formula, space group, theory, effective longitudinal optical phonon frequency [meV]
As2 Ba1 Cd2, P-3m1, ML-r²SCAN+rVV10 and r²SCAN, 23
Hf2 O5 Sr1, Amm2, ML-r2SCAN, 65
Mg4 Ni1 O6, R-3c, ML-r²SCAN+U, 67
C10H17O2PS, C2, ML-r2SCAN, 42